{"compound": "cubic FrXeF7", "space_group": "P2_13", "method": "ML-r2SCAN shifted to the HSE06 gap+SOC", "onset of direct absorption at 10 per μm [eV]": 4.67}
{"compound": "trigonal RbLiGeF6", "space_group": "P312", "method": "ML-r2SCAN shifted to the HSE06 gap", "onset of direct absorption at 10 per μm [eV]": 9.59}